Estimated by a model fitted to DFT

[estimated DFT-r2SCAN] LiTaO3 (lithium tantalum oxide) in R3c, interstitial hafnium diffusion, rhombohedral, q=+4: migration barrier = 2.44 eV
[ML-estimated DFT-r2SCAN] HfO2 (hafnium oxide) in Pca21, interstitial boron diffusion, polar orthorhombic, q=+1: migration barrier = 1.11 eV
[ML-DFT-r2SCAN] SnO2 in P42/mnm, H migration by the interstitial mechanism, rutile, charge -1: migration barrier = 0.76 eV
[ML-estimated DFT-HSE06] Al2O3 (aluminum oxide) in R-3c, aluminum-vacancy-assisted migration of aluminum-site rhenium, corundum, q=-3: migration barrier = 2.8 eV
[ML-predicted DFT-r2SCAN] Au, gold-vacancy-assisted migration of gold-site germanium: migration barrier = 0.29 eV
[ML-DFT-r2SCAN] SiC in F-43m, interstitial indium diffusion, 3C, q=+3: migration barrier = 2.85 eV
[ML-DFT-HSE06] Ge, interstitial palladium diffusion, q=+2: migration barrier = 0.5 eV
[ML-DFT-r2SCAN] WSe2 (tungsten selenide) in P63/mmc, interstitial iron diffusion, bulk 2H, q=+3: migration barrier = 0.96 eV
[surrogate DFT-r2SCAN] ZnSe (zinc selenide), interstitial ruthenium diffusion, q=+4: migration barrier = 1.4 eV
[estimated DFT-r2SCAN] ZrO2 (zirconium oxide) in P21/c, oxygen-vacancy-assisted migration of oxygen-site gallium, monoclinic, q=-1: migration barrier = 2.84 eV
[ML-predicted DFT-r2SCAN] Al in Fm-3m, Sb migration by the vacancy mechanism, fcc, on Al's site, paired with a vacancy of Al: migration barrier = 0.88 eV
[ML-predicted DFT-r2SCAN] C in Fd-3m, Lu migration by the interstitial mechanism, diamond-cubic, charge +3: migration barrier = 2.73 eV
[ML-DFT-HSE06] LaAlO3 (lanthanum aluminum oxide) in R-3c, interstitial bismuth diffusion, rhombohedral, q=+3: migration barrier = 1.68 eV
[ML-predicted DFT-HSE06] AlN in P63mc, vanadium migration by the interstitial mechanism, wurtzite, charge +3: migration barrier = 2.06 eV
[ML-DFT-r2SCAN] CoSi2 (cobalt silicide) in Fm-3m, silicon-vacancy-assisted migration of silicon-site gallium, fluorite-type: migration barrier = 2.05 eV
[estimated DFT-r2SCAN] BeO (beryllium oxide) in P63mc, interstitial ruthenium diffusion, wurtzite, q=+1: migration barrier = 1.58 eV
[ML-estimated DFT-r2SCAN] La2O3 in P-3m1, Nb migration by the interstitial mechanism, hexagonal, charge +1: migration barrier = 1.47 eV
[ML-estimated DFT-HSE06] GaSb (gallium antimonide), interstitial cobalt diffusion, q=+2: migration barrier = 0.55 eV
[ML-estimated DFT-r2SCAN] GeO2 in P42/mnm, germanium-vacancy-assisted migration of germanium-site iron, rutile, q=-5: migration barrier = 2.43 eV
[ML-estimated DFT-r2SCAN] NiSi2 (nickel silicide) in Fm-3m, nickel-vacancy-assisted migration of nickel-site barium, fluorite-type: migration barrier = 3.75 eV
[ML-estimated DFT-r2SCAN] SiO2 in P3221, interstitial cadmium diffusion, α-quartz, q=0: migration barrier = 0.14 eV
[estimated DFT-r2SCAN] TaC (tantalum carbide) in Fm-3m, tantalum-vacancy-assisted migration of tantalum-site tellurium, rock-salt: migration barrier = 5.13 eV
[surrogate DFT-r2SCAN] CdTe (cadmium telluride), interstitial carbon diffusion, q=-1: migration barrier = 0.72 eV
[ML-estimated DFT-r2SCAN] ZnO (zinc oxide), interstitial phosphorus diffusion, q=+1: migration barrier = 1.18 eV